Calculated results with some random noise added

* 4H-SiC, Ga$_\text{Si}$-Ga$_\text{Si}$: approximate HSE E$_{bind}$ (Ga$_\text{Si}^{-}$ + Ga$_\text{Si}^{0}$ ⇌ (Ga$_\text{Si}$–Ga$_\text{Si}$)$^{-}$, isolated defects minus complex) 0.29 eV
* O1 Zn1, F$_\text{O}$-Ga$_\text{Zn}$: approximate HSE E$_{bind}$ (neutral defects, isolated defects minus complex) -0.4 eV
* diamond cubic Si (Fd-3m), As on Si's site next to interstitial O: approximate HSE E$_{bind}$ (neutral defects, isolated defects minus complex) 0.06 eV
* Ga1 In1 O4 Zn1 (P2/m, #10), V$_\text{O}$-V$_\text{O}$, ordered alloy structure: approximate HSE (remark: v_O–v_O(+4) may not be converged) E$_{bind}$ (Fermi level in the middle of the gap, isolated defects minus complex) -0.63 eV
* Ge, N$_\text{Ge}$-N$_\text{Ge}$: approximate HSE E$_{bind}$ (N$_\text{Ge}^{0}$ + N$_\text{Ge}^{0}$ ⇌ (N$_\text{Ge}$–N$_\text{Ge}$)$^{0}$, isolated defects minus complex) 2.47 eV
* sapphire (Al$_2$O$_3$), Ca$_\text{Al}$-Zn$_\text{Al}$: approximate HSE E$_{bind}$ (Ca$_\text{Al}^{-}$ + Zn$_\text{Al}^{0}$ ⇌ (Ca$_\text{Al}$–Zn$_\text{Al}$)$^{-}$, isolated defects minus complex) 0.27 eV
* monoclinic ZrO2 (P21/c), C on O's site next to Y on Zr's site: approximate HSE (remark: C_O–Y_Zr(+5) may not be converged; C_O(+6) may not be converged) E$_{bind}$ (C$_\text{O}^{6+}$ + Y$_\text{Zr}^{-}$ ⇌ (C$_\text{O}$–Y$_\text{Zr}$)$^{5+}$, isolated defects minus complex) 1.59 eV
* 2H-WSe$_2$, P$_\text{Se}$-P$_\text{Se}$: approximate HSE (remark: P_Se–P_Se(-2) has its parts in two layers) E$_{bind}$ (P$_\text{Se}^{-}$ + P$_\text{Se}^{-}$ ⇌ (P$_\text{Se}$–P$_\text{Se}$)$^{2-}$, isolated defects minus complex) -0.06 eV